Output of a DFT surrogate for materials that may not exist (not calculations)

We ran ML-r2SCAN with HSE06's shift on amorphous Ta74La26 oxide (remark: a learned potential made the glass; this method failed a lab check) and found that its estimated Tauc gap energy ET is 4.8 eV. We ran ML-r2SCAN with HSE06's shift on (Ta2O5)0.433(SiO2)0.507(Al2O3)0.06 glass (remark: a learned potential made the glass; this method failed a lab check) and found that its estimated Tauc gap energy ET is 4.9 eV. We ran ML-r2SCAN with HSE06's shift on Mg27Ge24Te49 glass (at.%) (remark: a learned potential made the glass; this method failed a lab check) and found that its estimated Tauc gap energy ET is 1.2 eV. We ran ML-r2SCAN with HSE06's shift on (La2O3)0.84(Nb2O5)0.16 glass (remark: a learned potential made the glass; this method failed a lab check) and found that its estimated Tauc gap energy ET is 4.6 eV.